Output of a DFT surrogate for materials that may not exist

1. 1L-MoSSe (S side down) contacted by Au(111): ML-r²SCAN+rVV10 unrelaxed work of separation 0.64 J/m²
2. Ga2N4SiZn [Pna21, No. 33], (100) surface: ML-r²SCAN ionization potential 5.64 eV